amorphous Ge40Zr38La22 oxynitride with 6% N / ML-r2SCAN+rVV10 (remark: a learned potential made the glass) / ρ: 5.28 g/cm^3